According to ML-DFT-r2SCAN, MgZnSnF6 (P312) has a maximum e31,f of 0.67 C/m2.
According to ML-r²SCAN+rVV10 and r²SCAN, ScGa5Sn2S4 (I4cm) has a maximum e31,f of 0.235 C/m2.
At the ML-r²SCAN and HSE06 level, Gd3MnGaS7 (P6_3) shows a maximum e31,f of 0.63 C/m2.
At the ML-DFT-r2SCAN level, Ca3Al3SbGe2O14 (P321) shows a maximum e31,f of 0.77 C/m2.
At the ML-DFT-r2SCAN level, Ba3CaSi8O8N8 (P1) shows a maximum e31,f of 0.53 C/m2.
At the ML-r²SCAN and PBEsol+U level, stannite copper nickel tin sulfide shows a maximum e31,f of 0.161 C/m2.
At the ML-DFT-r2SCAN level, CaZn2WN4 (I-42m) shows a maximum e31,f of 0.81 C/m2.
According to ML-DFT-r2SCAN, CdGeAsN (I212121) has a maximum e31,f of 0.357 C/m2.
At the ML-r²SCAN+rVV10 and r²SCAN level, KInSb4 (Fdd2) shows a maximum e31,f of 0.206 C/m2.
At the ML-r²SCAN and HSE06 level, RaSrNi2O4 (Amm2) shows a maximum e31,f of 0.69 C/m2.
According to ML-DFT-r2SCAN, ZnNi3H10C19O15 (P63) has a maximum e31,f of 0.118 C/m2.
At the ML-DFT-r2SCAN level, La3CO2N3 (Fmm2) shows a maximum e31,f of 0.65 C/m2.
According to ML-DFT-r2SCAN, Na3SCl (R3) has a maximum e31,f of 0.247 C/m2.
At the ML-DFT-r2SCAN level, CoAl5S8 (F-43m) shows a maximum e31,f of 0.127 C/m2.
According to ML-DFT-r2SCAN, Sc2MoO6 (P321) has a maximum e31,f of 1.06 C/m2.
According to ML-DFT-r2SCAN, LiZrIrSn (F-43m) has a maximum e31,f of 0.49 C/m2.
At the ML-DFT-r2SCAN level, Ho3CuSiO7 (P63) shows a maximum e31,f of 1.52 C/m2.
According to ML-DFT-r2SCAN, BGGSe (BaGa2GeSe6) (P1) has a maximum e31,f of 0.49 C/m2.
According to ML-DFT-r2SCAN, BaRbInF6 (P4_2nm) has a maximum e31,f of 0.064 C/m2.
At the ML-DFT-r2SCAN level, niobyl phosphate (NbO(PO4)) (P2_12_12_1) shows a maximum e31,f of 0.166 C/m2.
At the ML-DFT-r2SCAN level, ordered In0.75Al0.25Sb (Cm) shows a maximum e31,f of 0.125 C/m2.
At the ML-r²SCAN+U and HSE06 level, LaCa2FeO6 (R3) shows a maximum e31,f of 0.85 C/m2.
According to ML-DFT-r2SCAN, Ba2WO3F4 (Cc) has a maximum e31,f of 0.56 C/m2.
At the ML-r²SCAN+rVV10 and r²SCAN level, Cu2MgGeTe4 (I-4) shows a maximum e31,f of 0.069 C/m2.